Compound	Symmetry	Case	Theory	Result
LaPrNbOF9	P-62m	-	ML-hybrid DFT (HSE06)	high-frequency dielectric constant 2.64
ZrRh	Cmcm	(010) surface	ML-DFT (r2SCAN)	electron work function 3.86 eV